Estimated by a model fitted to DFT

film of FePd(101) on La₁₀Si₈O₃(10-10) by estimated r²SCAN+rVV10 => work of separation 2.71 J/m²
film of LaPt₂(100) on BaNb₂O₆(021) by estimated r²SCAN+rVV10 (remark: this method failed a lab check: work of separation) => work of separation 1.52 J/m²
La(111)/Ti-terminated 211 MAX-structured Ti₂AlC(0001) by estimated r²SCAN+rVV10 (remark: this method has passed no lab check, and failed one on pairs that react) => work of separation 2.77 J/m²
CuZn(110)/Zr-terminated orthorhombic perovskite-structured SrZrO₃(010) by estimated r²SCAN+rVV10 (remark: this method failed a lab check: a work of adhesion's change between two substrates) => work of separation 1.04 J/m²
film of Nb₃Pt(100) on bcc W(110) by estimated r²SCAN+rVV10 => work of separation 5.34 J/m²
film of Gd₂BiO₂(101) on As₂Te₃(001) by estimated r²SCAN+rVV10 (remark: this method failed a lab check: work of separation) => work of separation 0.97 J/m²
film of BiOCl(001) on Li₂O(111) by estimated r²SCAN+rVV10 => work of separation 0.28 J/m²
film of Ta(111) on InSb(111)A by estimated r²SCAN+rVV10 (remark: this method failed a lab check: work of separation) => work of separation 2.83 J/m²
film of GdTaO₄(010) on Sm₂O₂Te(101) by estimated r²SCAN+rVV10 => work of separation 0.93 J/m²
film of Ti₂AlN(10-10) on CaBr₂(010) by estimated r²SCAN+rVV10 (remark: this method failed a lab check: work of separation) => work of separation 0.46 J/m²
film of Au(100) on Ag(110) by estimated r²SCAN+rVV10 => work of separation 2.44 J/m²
Pm-3m YB6(110) on I-42d CuInSe2(110) by estimated r²SCAN+rVV10 (remark: this method failed a lab check: work of separation) => work of separation 1.55 J/m²
P63mc GaN(11-20) on Pnma LaInO3(110) by estimated r²SCAN+rVV10 => work of separation 1.78 J/m²
Cmcm LaRh(010) on P4/nmm LaOBr(001) by estimated r²SCAN+rVV10 (remark: this method failed a lab check: work of separation) => work of separation 0.52 J/m²
film of IrO₂(101) on Te₂SO₇(110) by estimated r²SCAN+rVV10 (remark: this method failed a lab check: work of separation) => work of separation 1.12 J/m²
film of BaMg₂Bi₂(0001) on InGaAs₂(100) [zincblende (110)] by estimated r²SCAN+rVV10 => work of separation 0.8 J/m²
Fd-3m ZnAl2O4(110) on F-43m CuBr(110) by estimated r²SCAN+rVV10 => work of separation 0.81 J/m²
Fm-3m Pd(100) on P63/mmc Ti3AlC2(0001) by estimated r²SCAN+rVV10 => work of separation 5.78 J/m²
P6/mmm TiB2(10-12) on P3m1 CuScS2(11-20) by estimated r²SCAN+rVV10 (remark: this method failed a lab check: work of separation) => work of separation 2.72 J/m²
I4/mcm Zr2Ni(110) on P42/mnm TiO2(101) by estimated r²SCAN+rVV10 (remark: this method failed a lab check: work of separation) => work of separation 3.3 J/m²
film of Pb(111) on BaGeO₃(001) by estimated r²SCAN+rVV10 (remark: this method failed a lab check: work of separation) => work of separation 0.48 J/m²
film of YAg(110) on LaTe(100) by estimated r²SCAN+rVV10 => work of separation 1.2 J/m²
film of ScSb(100) on In(101) by estimated r²SCAN+rVV10 => work of separation 0.84 J/m²
Cd(0001) on ZnO(10−10) (wurtzite structure) by estimated r²SCAN+rVV10 (remark: this method failed a lab check: a work of adhesion's change between two substrates) => work of separation 0.88 J/m²